{"formula": "RbCu2Sb", "sg": "C2/m", "case": "(0 0 1) surface plane", "xc": "ML-RPBE", "adsorption energy of OH by RPBE [eV]": -0.74}
{"formula": "BaCaPt2F12", "sg": "I-43m", "xc": "ML-r²SCAN", "electronic permittivity": 2.44}
{"formula": "MgGa3", "sg": "P63/mmc", "case": "(11-28) surface", "xc": "ML-r²SCAN", "work function [eV]": 4.01}
{"formula": "Rh3Au13Sb16", "sg": "P2/m", "case": "(0 0 1) surface plane", "xc": "ML-r²SCAN", "adsorption energy of O by r2SCAN [eV]": 1.65}
{"formula": "MgS/Al0.0625Ga0.9375As0.1875P0.8125 heterojunction, coherently strained to (110)-oriented Ge", "xc": "ML-HSE06 with spin–orbit coupling", "remark": "this method failed a lab check", "electron barrier from the first layer into the second [eV]": -0.38}
{"formula": "rutile RuO2 (100)/tetragonal ZrH2 (101)", "xc": "ML-r²SCAN+rVV10", "remark": "this method failed a lab check", "work of separation [J/m²]": 4.01}
{"formula": "InxGa1−xSb (x = 0.3125)/GaP1−xSbx (x = 0.875) heterojunction, coherently strained to (001)-oriented In0.6875Ga0.3125As", "xc": "ML-HSE06 with spin–orbit coupling", "remark": "this method failed a lab check", "electron barrier from the first layer into the second [eV]": 0.07}
{"formula": "Al2In2BiAs3", "sg": "I-42m", "xc": "ML-r²SCAN", "shear modulus [GPa]": 31.6}
{"formula": "amorphous Ta58W27Ge9Ti6 oxide", "xc": "ML-r²SCAN", "remark": "a learned potential made the glass", "static dielectric constant": 15.3}
{"formula": "Y5Au4Ge", "sg": "P4/mmm", "case": "neutral Y vacancy, Y-rich", "xc": "ML-r²SCAN", "defect formation energy [eV]": 2.01}
{"formula": "Na (110) deposited on ZrO2 (001) (baddeleyite structure)", "xc": "ML-r²SCAN+rVV10", "remark": "this method failed a lab check", "work of separation [J/m²]": 0.85}
{"formula": "rhombohedral NaYS2 (10-14)/brownmillerite-type Ca2Al2O5 (010)", "xc": "ML-r²SCAN+rVV10 with HSE06 band edges", "valence offset (film less substrate) [eV]": 1.06}
{"formula": "Pr4O4(AsO4)Br", "sg": "Cm", "xc": "ML-HSE06", "remark": "4f levels left out", "predicted band gap [eV]": 5.31}
{"formula": "tetragonal Sn (110)/cubic LuPd (100)", "xc": "ML-r²SCAN+rVV10", "remark": "this method failed a lab check", "work of separation [J/m²]": 2.61}
{"formula": "LaC2 on InP (110)", "xc": "ML-r²SCAN", "interface energy [J/m²]": -0.46}
{"formula": "Ru (0001) deposited on La2SiO5 (100) (X1 oxyorthosilicate structure)", "xc": "ML-r²SCAN+rVV10 with HSE06 band edges", "electron barrier [eV]": 2.78}